Rough figures, taken from calculations and perturbed at random.

In approximate r2SCAN+rVV10 with HSE06 band edges, the valence band offset (WSeTe relative to WTe2) associated with a WTe2/WSeTe heterobilayer (remark: this method failed a lab check: barrier for holes) is 0.41 eV.
For S on O's site next to interstitial Zn in wurtzite ZnO (P63mc), the approximate HSE06 E_bind for Fermi level at the conduction band minimum (isolated defects minus complex) is about 0.2 eV.
For Y_Zr in ordered Hf0.5Zr0.5O2 (Pc, long-range-ordered alloy) (remark: the host may rearrange around Y_Zr(+1)), the donor level (0/+) above E_v at the approximate HSE06 level of theory is about 0.8 eV.
With approximate r2SCAN, the W_sep (unrelaxed) for a crystalline Ag3Nb/HfO2 stack, with 4.5 interfacial O atoms per nm² (remark: a learned potential made the glass) is about 3.3 J/m2.
The ΔE vs. main interface site (In site, InP atomic layer 1) obtained with approximate r2SCAN for Mn substituting for Al or In at the In0.5Al0.5As/InP(001) interface (1.43×10¹⁴/cm²) is about 0.01 eV.
The table lists the approximate r2SCAN+rVV10 with HSE06 band edges valence band offset (SiH relative to PbO) for a PbO/SiH heterobilayer (remark: this method failed a lab check: barrier for holes) as -0.5 eV.
Density functional theory with approximate r2SCAN+rVV10 with HSE06 band edges puts the electron Schottky barrier for a tetragonal TaO2 (100) contact on orthorhombic MoO3 (100) (remark: this method failed a lab check: a barrier's change between two metals on one substrate) at about 0.41 eV.
Using approximate HSE06, we find that the migration barrier for 3D diffusion for Cl diffusing interstitially in AlAs (q=+1) is 1.53 eV.
For a system consisting of V_N-mediated S_N diffusion in orthorhombic N2OSi2 (q=+2) (remark: At the highest saddle the closed shell isn't the lowest electronic state), the approximate r2SCAN activation barrier for migration along the (1 0 0) plane (upper bound) is 4.7 eV.
Turning to an In0.25Ga0.75As0.25Sb0.75/GaSb heterostructure, (001) orientation, at the in-plane lattice constant of GaSb, the approximate HSE06 + spin-orbit coupling conduction band offset (GaSb relative to In0.25Ga0.75As0.25Sb0.75) amounts to 0.23 eV.
In approximate r2SCAN+rVV10 with HSE06 band edges, the valence band offset (HfGeO4 relative to HfO2) associated with the scheelite-type HfGeO4 (001)/tetragonal HfO2 (001) heterointerface is about -0.1 eV.
At the approximate r2SCAN level, the E_seg per defect for a (11-22) grain boundary in Ru with C in hole 1 and C for its roomy atom is -0.3 eV.
